Machine-learning estimates, not calculations

Within ML-r2SCAN+rVV10, P6/mmm ZrB2(10-11) on P-3m1 Ag2F(10-10) is found to have a work of separation W_sep of 2.55 J m-2.